Within ML-r2SCAN+rVV10, a two-layer SiSb2Te4 slab (remark: this method failed a lab check) is found to have an ideal work of separation of 0.329 J/m².
an amorphous Hf0.9Sr0.1O1.16N0.5/4H-SiC gate stack was studied in ML-r2SCAN with hybrid band edges (remark: a learned potential made the glass; this method failed a lab check), where its CBO (Hf0.9Sr0.1O1.16N0.5 relative to 4H-SiC) equals 0.21 eV.
PdGa on InAs(001) was studied in ML-r2SCAN with HSE06 band edges (remark: this method failed a lab check), where its Schottky barrier to the conduction band equals -0.31 eV.
a film of Pd5In3 on germanium(111) was studied in ML-r2SCAN with HSE06 band edges (remark: this method failed a lab check), where its Schottky barrier to the conduction band equals 0.65 eV.
P41212 MgAs4(100) on Pmc21 AlInN2(010) [wurtzite (10-10)] was studied in ML-r2SCAN+rVV10 with HSE06 band edges, where its valence band lineup (MgAs4 measured from AlInN2) equals 1.35 eV.
Within ML-HSE06 + SOC, the junction between AlAs0.3125Sb0.6875 and In0.4375Al0.4375Ga0.125As grown on InAs0.5625P0.4375(001) (remark: this method failed a lab check) is found to have a valence band lineup (AlAs0.3125Sb0.6875 measured from In0.4375Al0.4375Ga0.125As) of 0.22 eV.
Within ML-HSE06 + SOC, Hg0.3125Zn0.6875Se0.875Te0.125/Zn0.0625Cd0.9375Te on GaSb(001) (remark: this method failed a lab check) is found to have a valence band lineup (Hg0.3125Zn0.6875Se0.875Te0.125 measured from Zn0.0625Cd0.9375Te) of -0.44 eV.
Within ML-r2SCAN with hybrid band edges, amorphous Sn0.6Hf0.4O2 on GaN (remark: a learned potential made the glass; this method failed a lab check) is found to have a CBO (Sn0.6Hf0.4O2 relative to GaN) of -0.27 eV.
Within ML-r2SCAN, rhombohedral MgPdO3 [R-3] is found to have an ion-clamped dielectric constant of 6.67.
Within ML-r2SCAN+rVV10, a-Ti6Si10C35H49 (at.%, mass density 1.895 g cm⁻³) (remark: a learned potential made the glass) is found to have a formation energy relative to the pure elements of -0.11 eV per atom.
Within ML-PBE0, Fe incorporated on the Hf sublattice (Fe_Hf) in monoclinic hafnium oxide [P2_1/c] (remark: further charges may be stable) is found to have a (0/−) CTL above the VBM of 0.91 eV.
Within ML-r2SCAN, Ba2AlZn2Si3 [P-4m2] is found to have an E_form of -0.35 eV per atom.
Within ML-r2SCAN, without spin-orbit coupling, over all directions, rhombohedral BaSnN2 [R-3m] is found to have a CBM effective mass of 0.246 m_0.
a-In13Sb33Te40S14 (at.%) was studied in ML-r2SCAN with HSE06's shift (remark: a learned potential made the glass; this method failed a lab check), where its estimated Tauc gap energy E_T equals 0.64 eV.
Within ML-r2SCAN, amorphous As77La17Al6 oxide (remark: a learned potential made the glass) is found to have an estimated bandgap with tail states of 3.46 eV.
Within ML-r2SCAN+rVV10, amorphous Al32.3La6.1Sr5.2O43.4N13 (remark: a learned potential made the glass) is found to have an E-modulus of 121 GPa.
Within ML-HSE06+D3, a neutral Se vacancy (V_Se) in monoclinic zirconium triselenide [P2_1/m] (Se-rich) is found to have a ΔE_f of 0.65 eV.
a hexagonal magnesium(10-10)/orthorhombic indium monosulfide (101) Schottky contact was studied in ML-r2SCAN+rVV10 with HSE06 band edges (remark: this method failed a lab check), where its Schottky barrier to the conduction band equals 0.29 eV.
Within ML-G0W0 with spin-orbit coupling, triclinic Ir7As5Te2Se9 [P1] is found to have an estimated bandgap of 1.09 eV.
Within ML-r2SCAN, hexagonal Ba3LaRhO6 [P6_3/mmc] is found to have an estimated bandgap of 2.22 eV.
Within ML-r2SCAN, tetragonal BaCe2MnO5 [I4/mcm] is found to have a bulk modulus K of 114 GPa.
amorphous Co48Si48Ca4 oxide was studied in ML-r2SCAN+rVV10 (remark: a learned potential made the glass), where its E-modulus equals 67 GPa.
rhombohedral CsTl2YI6 [R3] was studied in ML-r2SCAN+rVV10, where its E_form equals -1.27 eV per atom.
Within ML-r2SCAN+U, trigonal LiMnVF6(10-10) [P321] is found to have a surface energy of 0.67 J/m².